Estimates only: a machine-learned model predicted what each named method would give, and no value below is a calculation or measurement. Some random noise has been added.

This section concerns a single F interstitial directly beside a single Te atom replacing O in quartz-type GeO2 (remark: all defects neutral), whose defect-pair binding energy in ML-HSE06 is 0.9 eV.
This section concerns an extra N atom between lattice sites and a single Re atom replacing In in adjacent positions in the zinc-blende InP lattice, whose binding energy (cost of moving the two defects far apart, all species neutral) in ML-HSE06 is 2.0 eV.
Note on the Ba-on-Ge substitution adjacent to W substituting for Ge in SiGe, ordered as zinc blende (the real alloy is random): defect-pair binding energy (all species neutral, positive for attraction) with ML-HSE06 is 0.9 eV.
Note on rutile TiO2 with Al at a site normally held by Ti sitting right next to interstitial Cr: neutral-pair binding energy with ML-HSE06 is 3.5 eV.
Going by ML-r2SCAN, the best-site segregation energy for the Os/SiGe(001) heterointerface hosting one Te atom in place of a host Si atom (remark: an idealized interface) should be about -1.7 eV.
Question: For a pair of adjacent defects in bulk hexagonal BN comprising H on the N sublattice and an extra Au atom between lattice sites, what is the binding energy (drop in energy from two distant neutral defects to one neutral pair) in ML-HSE06? Answer: about 3.8 eV.
The ML-r2SCAN value of the dopant segregation energy for one Zn atom in an interstitial position at the interface between NiP and Si(110) (remark: an idealized interface) is -2.4 eV.
Here the segregation energy (final minus initial energy as the dopant leaves the semiconductor interior for the best interface site) for interstitial Au at the interface between Ru and Si(110) (remark: an idealized interface) is given by ML-r2SCAN as -2.1 eV.
